ML-r²SCAN predicts that the (100) surface of Se4IBrF6 (I-4) has a predicted band gap at the surface of 2.1 eV.

ML-r²SCAN gives the (110) surface of Ca4Al2As2RhSe6 (I-42d) a predicted band gap at the surface of 0.4 eV.

ML-r2SCAN+rVV10 predicts that the (110) Sn₂SeS surface (Pmc2₁, #26) has a predicted band gap at the surface of 0.9 eV.

ML-r2SCAN+rVV10 gives the (010) surface of CdZnSe2 (Pna21) a predicted band gap at the surface of 1.4 eV.